ML estimates (not first-principles results):

ML-RPBE run on iron boride FeB (space group Cmcm, no. 63), (130) surface finished: DFT-RPBE adsorption energy E_ads of H = -0.23 eV
ML-r2SCAN with HSE06 band edges run on strontium magnesium silicide SrMgSi (space group Pnma, no. 62), La-for-Mg substitution, growth conditions giving the lowest defect formation energy (remark: further charges may be stable) finished: defect formation energy at mid-gap = 0.73 eV
ML-DFT-r2SCAN run on Au3Ga on amorphous Al2O3 (remark: a learned potential made the glass) finished: W_sep (unrelaxed) = 0.84 J/m2
ML-PBEsol + SOC run on Mg2Zn4Cu3Pt3 (space group P-6) finished: electrical resistivity at 300 K = 10.2 μΩ-cm
ML-r2SCAN+rVV10 run on Ibam V6Si5(110) on Cmcm CaPtO3(110) (remark: this method failed a lab check) finished: work of separation = 4.71 J/m2
ML-PBE0 run on cobalt aluminum oxide CoAlO3 (space group Pnma, no. 62) finished: heat of formation = -2.20 eV per atom
ML-DFT (LDA) run on Sm5Cu2Si3Ni3P2 (space group P1), (101) surface finished: work function = 3.46 eV
ML-DD-RSH-CAM with spin-orbit coupling run on NaGeTaO5 (space group C2/c) finished: predicted band-gap energy = 6.89 eV
ML-r2SCAN+U+rVV10 run on indium molybdenum fluoride InMoF6 (space group R-3, no. 148) finished: heat of formation = -2.78 eV per atom
ML-DFT-r2SCAN run on NaCaCrH6 (space group P4/nnc) finished: CBM effective mass = 0.97 mₑ
ML-r2SCAN+rVV10 with HSE06 band edges run on WC-type MoP (10-10) on X1-La2SiO5 (100) (remark: this method failed a lab check) finished: n-type SBH = 3.46 eV
ML-DFT-r2SCAN run on PtPb4 on F-terminated diamond(110) finished: interfacial energy σ = -4.27 J/m2